Values estimated by a neural network for possibly hypothetical materials (not first-principles results):

When Mo₄₄Ti₃₀Hf₂₆ glass is calculated with ML-r²SCAN (remark: a learned potential made the glass), the dens. is 9.6 g cm⁻³.